Rough figures, taken from calculations and perturbed at random.

The approximate r2SCAN meta-GGA number for the energy of segregation from the silicon interior to the interface of Sn_Si at the GaP/Si(001) heterointerface (areal density 1.69 × 10¹⁴ cm⁻²) is about -0.1 eV.
Approximate r2SCAN meta-GGA energy of segregation from the germanium interior to the interface for P in place of Ge or Si at the interface of Ge on Si0.25Ge0.75(001) (1.59×10¹⁴ per cm²) (remark: the alloy is an ordered stand-in): -0.06 eV.
Checked the approximate r2SCAN meta-GGA E(solute at interface) − E(solute in bulk GaN) for the Sn-for-Al or Sn-for-Ga substitution at the heterointerface of AlN on (0001)-oriented GaN (areal density 0.71 × 10¹⁴ cm⁻²) and got about 0.29 eV.
The approximate r2SCAN meta-GGA energy of segregation from the silicon interior to the interface for Zn incorporated on Ge or Si sites at the boundary between the Ge layer and the underlying Si(110) (areal density 0.8 × 10¹⁴ cm⁻²) is about -0.8 eV.
The E(solute at interface) − E(solute in bulk GaN) obtained with approximate r2SCAN meta-GGA for H as an interstitial at the interface of In0.25Ga0.75N on GaN(0001) (0.95×10¹⁴ per cm²) is about -0.57 eV.
What does approximate HSE06 hybrid DFT give for the energy of segregation from the silicon interior to the interface of the Si/Si0.75Ge0.25(001) heterostructure with Mg replacing an interfacial Ge or Si atom (areal density 1.66 × 10¹⁴ cm⁻²) (remark: the alloy is an ordered stand-in)? about -0.3 eV.
For the energy of segregation from the silicon interior to the interface for H (interstitial) at the boundary between the GaP layer and the underlying Si(001) (areal density 1.69 × 10¹⁴ cm⁻²), the approximate HSE06 hybrid DFT value is -0.1 eV.
If approximate HSE06 hybrid DFT is used for the Cd-for-Ga or Cd-for-In substitution at the heterointerface of In0.5Ga0.5P on (001)-oriented GaAs (areal density 1.56 × 10¹⁴ cm⁻²), the resulting E(solute at interface) − E(solute in bulk In0.5Ga0.5P) is about -0.24 eV.
What does approximate r2SCAN meta-GGA give for the E(solute at interface) − E(solute in bulk In0.25Ga0.75As) of bismuth occupying the arsenic site at the boundary between the In0.25Ga0.75As layer and the underlying GaAs(001) (areal density 1.56 × 10¹⁴ cm⁻²)? about -0.04 eV.
For Si0.5Ge0.5 on (111) Si with Sn substitution for either Ge or Si at the interface (areal density 1.95 × 10¹⁴ cm⁻²) (remark: the alloy is an ordered stand-in), approximate r2SCAN meta-GGA gives the E(solute at interface) − E(solute in bulk Si0.5Ge0.5) as -0.1 eV.
The table lists the approximate r2SCAN meta-GGA energy of segregation from the germanium interior to the interface for Zn incorporated on Ge or Si sites at the boundary between the Ge layer and the underlying Si(111) (areal density 1.95 × 10¹⁴ cm⁻²) as 0.17 eV.
Turning to Cu as an interstitial at the interface of InAs on GaSb(001) (1.33×10¹⁴ per cm²), the approximate HSE06 hybrid DFT E(solute at interface) − E(solute in bulk GaSb) amounts to about -0.09 eV.
Applied to N in place of As at the interface of In0.5Al0.5As on In0.5Ga0.5As(001) (0.72×10¹⁴ per cm²), approximate r2SCAN meta-GGA gives the E(solute at interface) − E(solute in bulk In0.5Al0.5As) as 0.0 eV.
The approximate HSE06 hybrid DFT data give the E(solute at interface) − E(solute in bulk GaAs) for the Cd-for-Al or Cd-for-Ga substitution at the heterointerface of Al0.5Ga0.5As on (001)-oriented GaAs (areal density 1.56 × 10¹⁴ cm⁻²) as about 0.05 eV.
Question: For the Si/Si0.75Ge0.25(001) heterostructure with N replacing an interfacial Ge or Si atom (areal density 1.66 × 10¹⁴ cm⁻²) (remark: another sort of site lies lower; the alloy is an ordered stand-in; a nearly equal site gives another shift), what is the E(solute at interface) − E(solute in bulk Si0.75Ge0.25) in approximate HSE06 hybrid DFT? Answer: 0.0 eV.
